Within ML-r²SCAN+D4, the (10-14) surface of BiPSe3 (R3m) is found to have a surface energy σ of 0.24 J m⁻². Y4Np2W2O11 (Pbam) was studied in ML-r²SCAN+U, where its conduction-band effective mass equals 2.68 m_0.